These calculated values have been blurred a little, so none is exact

{"formula": "monoclinic HfO2", "case": "La_Hf-H_i pair", "xc": "approximate HSE06", "energy of the +1/0 transition below the conduction band bottom [eV]": 4.83}
{"formula": "HfZrO4", "sg": "Pc", "case": "nearest-neighbor pair of magnesium on the hafnium site and lanthanum replacing a zirconium atom, an ordered alloy", "xc": "approximate HSE06", "remark": "the host may rearrange around La_Zr–Mg_Hf(0); the host may rearrange around La_Zr–Mg_Hf(-1)", "depth of the 0/-1 level below the CBM [eV]": 4.44}